Estimated by a model fitted to DFT

When the Fe_Al-V_N pair in wurtzite AlN is calculated with estimated HSE06 (remark: shallow levels aren't counted), the ε(+1/0) above the valence band maximum is 2.17 eV.
We ran ML-predicted HSE06 on Ti on Ga's site next to interstitial K in monoclinic Ga2O3 (remark: shallow levels aren't counted) and found that its +2/+1 charge-state transition energy above the VBM is 3.13 eV.
When a Fe interstitial beside F substituting for O in monoclinic HfO2 (P21/c) is calculated with estimated HSE06 (remark: shallow levels aren't counted), the ε(-1/-3) above the valence band maximum is 5.69 eV.
When a complex of a C atom occupying an O site and a P atom occupying a Hf site in HfZrO4 (Pc) (an ordered alloy) is calculated with ML-estimated HSE06 (remark: shallow levels aren't counted), the transition level above valence band (+3/-1) is 3.14 eV.
We ran ML-predicted HSE06 on the Be_Al-Ti_Al pair in α-Al2O3 (remark: shallow levels aren't counted) and found that its thermodynamic +2/+1 level above the valence band is 0.47 eV.
We ran ML-predicted HSE06 on a vacancy on the N sublattice next to an extra Be atom between lattice sites in beta-Si3N4 (remark: shallow levels aren't counted) and found that its energy of the -1/-2 transition above the valence band top is 4.83 eV.
We ran ML-HSE06 on Ni at an interstitial site as a nearest neighbour of Sb substituting for Zn in B4 ZnO (remark: shallow levels aren't counted) and found that its +3/+2 charge-state transition energy above the VBM is 1.4 eV.
We ran ML-predicted HSE06 on Mo substituting for Ce next to a Cl_i interstitial in fluorite CeO2 (remark: shallow levels aren't counted) and found that its ε(+5/+3) referenced to the valence band edge is 0.25 eV.
We ran ML-predicted HSE06 on the As_Si-Fe_i pair in silicon (remark: shallow levels aren't counted) and found that its E(+2/+1) − E_VBM is 0.29 eV.
When Ti substituting for Mg next to C on the Mg sublattice in rock-salt MgO is calculated with estimated HSE06 (remark: shallow levels aren't counted), the -2/-3 level, VBM-referenced is 6.39 eV.
When one Re atom in place of a host Al atom immediately neighbouring one Mg atom in place of a host La atom in rhombohedral LaAlO3 is calculated with ML-HSE06 (remark: shallow levels aren't counted), the thermodynamic charge transition level (0/-1) from the valence band is 4.26 eV.
We ran surrogate HSE06 on N on S's site next to interstitial Fe in 2H-MoS2 (P63/mmc) (remark: shallow levels aren't counted) and found that its position of the +1/0 level above the VBM is 1.03 eV.
When substitutional Ca on the Si sublattice paired with a Cu atom at an interstitial site in Si2N2O (Cmc21) is calculated with estimated HSE06 (remark: shallow levels aren't counted), the -1/-3 thermodynamic level (from VBM) is 6.04 eV.
When interstitial Be next to Al on the Zr sublattice in monoclinic ZrO2 is calculated with estimated HSE06 (remark: shallow levels aren't counted), the transition level above valence band (+1/-1) is 4.57 eV.
We ran ML-HSE06 on the Cd_Be-W_Be pair in wurtzite BeO (remark: shallow levels aren't counted) and found that its thermodynamic -1/-2 level above the valence band is 7.96 eV.
When a vacancy of C next to interstitial Cr in diamond is calculated with ML-HSE06 (remark: shallow levels aren't counted), the transition level above valence band (+1/0) is 1.67 eV.